amorphous SiO2/HfO2 with an oxide layer of 50% Gd and 50% Rb, at 3.6×10¹⁴ cations/cm² | ML-DFT (r2SCAN) (remark: a learned potential made the glass; this method failed a lab check; the HfO2 is largely crystalline) | shift in threshold voltage: -1.228 V
amorphous SiO2/HfO2 with a mixed-oxide dipole layer (75% Ta, 25% Ca) | ML-DFT (r2SCAN) (remark: a learned potential made the glass; this method failed a lab check; the HfO2 is largely crystalline) | shift in threshold voltage: -0.316 V